Rough figures, taken from calculations and perturbed at random

A native carbon interstitial paired with a scandium atom occupying a silicon lattice site in 4H-CSi was studied in approximate HSE06, where its transition level below conduction band (-1/-2) equals 0.22 eV.

Within approximate HSE06, a nitrogen atom occupying an oxygen lattice site paired with an aluminum atom occupying an indium lattice site in bixbyite In₂O₃ [Ia3̄] (remark: the host may rearrange around Al_In–N_O(+4); the host may rearrange around Al_In–N_O(+3)) is found to have a transition level below conduction band (+4/+3) of 1.97 eV.

Within approximate HSE06, a cobalt interstitial defect paired with a tin substitutional in Si (remark: at or just beyond a band edge in HSE06) is found to have a transition level below conduction band (+1/0) of 0.25 eV.

A phosphorus atom occupying a nitrogen lattice site paired with a magnesium atom occupying a gallium lattice site in GaN was studied in approximate HSE06 (remark: Mg_Ga–P_N(+5) may not be converged; Mg_Ga–P_N can rearrange into a lower defect), where its transition level below conduction band (+5/0) equals 2.74 eV.

Within approximate HSE06, a nitrogen atom occupying a selenium lattice site paired with a nitrogen atom occupying a selenium lattice site in SeZn (remark: the host may rearrange around N_Se–N_Se(+2)) is found to have a transition level below conduction band (+3/+2) of 1.9 eV.

A tantalum atom occupying a hafnium lattice site in polar orthorhombic HfO₂ [Pca2₁] was studied in approximate HSE06 (remark: some electrons of Ta_Hf(-3) may be the host's own), where its transition level below conduction band (-1/-3) equals 0.75 eV.

Interstitial F next to interstitial F in monoclinic ZrO2 [P21/c] was studied in approximate HSE06 (remark: the host may rearrange around F_i–F_i(0)), where its transition level below conduction band (0/-2) equals 2.66 eV.

A silicon atom occupying a lanthanum lattice site paired with a germanium atom occupying a lanthanum lattice site in hexagonal La₂O₃ was studied in approximate HSE06 (remark: some electrons of Ge_La–Si_La(-4) may be the host's own; Ge_La–Si_La(-4) may not be converged; the host may rearrange around Ge_La–Si_La(-4)), where its transition level below conduction band (-2/-4) equals -0.04 eV.